According to ML-r2SCAN+rVV10 with HSE06 band edges, Bi replacing Te in CsAg<sub>5</sub>Te<sub>3</sub> (P4<sub>2</sub>/mnm, No. 136) (in the growth that favours it most) (remark: further charges may be stable) has a formation energy (E<sub>F</sub> = E<sub>g</sub>/2) of 1.06 eV. According to ML-r2SCAN meta-GGA, amorphous MgO-doped HfO<sub>2</sub> (7 mol% MgO) (remark: a learned potential made the glass) has a static relative permittivity ε<sub>r</sub> of 18.9. At the ML-r2SCAN+rVV10 level, a-B<sub>2</sub>O<sub>3</sub>-TiO<sub>2</sub>-SiO<sub>2</sub>-Al<sub>2</sub>O<sub>3</sub> (29 mol% SiO<sub>2</sub>, 28.3 mol% B<sub>2</sub>O<sub>3</sub> and 9.7 mol% Al<sub>2</sub>O<sub>3</sub>, balance TiO<sub>2</sub>) (remark: a learned potential made the glass) shows a density of 2.51 g/cc. At the ML-r2SCAN+rVV10 level, K3Ac4Fe3Te12 (I-42d) shows a bulk modulus K of 31.4 GPa. According to ML-r2SCAN with HSE06 band edges, the molybdenum phosphide–3C-SiC (100) interface (remark: this method failed a lab check) has an n-type Schottky barrier of 0.46 eV. According to ML-r2SCAN with HSE06 band edges, Ni replacing Al in ordered Ga<sub>0.125</sub>Al<sub>0.875</sub>N (Cm, No. 8) (in the growth that favours it most) (remark: further charges may be stable) has a formation energy (E<sub>F</sub> = E<sub>g</sub>/2) of 3.20 eV. At the ML-RPBE level, a (010) slab of WAlGe (Fdd2, No. 43) shows an OH adsorption energy using the revised PBE functional of Hammer, Hansen and Nørskov of -0.79 eV. At the ML-r2SCAN meta-GGA level, Ti<sub>16</sub>Ga<sub>12</sub>Ni<sub>3</sub>Rh (P4/mmm, No. 123) shows an estimated electronic band gap of 0.00 eV. At the ML-r2SCAN meta-GGA level, Zn-doped Pt at 450 K shows a grain boundary segregation free energy of 0.00 eV. According to ML-r2SCAN meta-GGA, the IrSn<sub>2</sub>–aluminum antimonide (001) interface has an interfacial energy of 0.64 J/m^2. According to ML-r2SCAN meta-GGA, a-HfO<sub>2</sub>-Al<sub>2</sub>O<sub>3</sub>-SiO<sub>2</sub>-GeO<sub>2</sub> (23 mol% SiO<sub>2</sub>, 19.5 mol% GeO<sub>2</sub> and 14.9 mol% Al<sub>2</sub>O<sub>3</sub>, balance HfO<sub>2</sub>) (remark: a learned potential made the glass) has a static relative permittivity ε<sub>r</sub> of 10.4. At the ML-r2SCAN meta-GGA level, a (100) slab of NaSiON (P2<sub>1</sub>2<sub>1</sub>2<sub>1</sub>, No. 19) shows an ionisation energy of 4.09 eV.